Compound & Space group & Functional & Result \\
\hline
YMg11Rh & C2/m & ML-r2SCAN meta-GGA & plasma frequency 4.23 eV \\
TaNb2CrNiRuRh & P6_3mc & ML-r2SCAN meta-GGA & plasma frequency 2.52 eV \\
Nb2RhMg3 & P6_3/mmc & ML-r2SCAN, from the Fermi surface & mean plasma frequency 3.43 eV \\
Co2Ni9 & Cmcm & ML-r2SCAN+rVV10 & plasma frequency 6.07 eV \\
TaRu5Ga4 & P4/mmm & ML-r2SCAN meta-GGA & plasma frequency 5.18 eV \\
Li2MgFe3Ge3 & Pmmm & ML-r2SCAN meta-GGA & plasma frequency 1.91 eV \\
Lu9Sc2Pd15Pt2 & F-43m & ML-r2SCAN meta-GGA & plasma frequency 3.22 eV \\
TiNb3AgBC3 & F-43m & ML-r2SCAN meta-GGA & plasma frequency 3.30 eV \\
AgIrOCl4 & P-1 & ML-r2SCAN+rVV10 & plasma frequency 1.70 eV \\
CeFeCo & Imma & ML-r2SCAN, from the Fermi surface & mean plasma frequency 2.98 eV \\
Sm3In6FeC7 & Cmcm & ML-r2SCAN meta-GGA & plasma frequency 2.46 eV \\
SrGaIn6 & P4/mmm & ML-r2SCAN meta-GGA & plasma frequency 5.19 eV \\